Machine-learning estimates, not calculations

With surrogate HSE06, we obtain for a F interstitial beside Ta at a Ga site in zinc-blende GaAs [F-43m] a complex binding energy with E_F at the valence band's top of 0.44 eV.
With ML-HSE06, we obtain for substitutional Ta on the Sn site as a nearest neighbour of Si on the Sn sublattice in rutile SnO2 [P42/mnm] a binding energy (positive if they attract) (Si_Sn(+1) + Ta_Sn(+1) → Si_Sn–Ta_Sn(+2)) of -0.07 eV.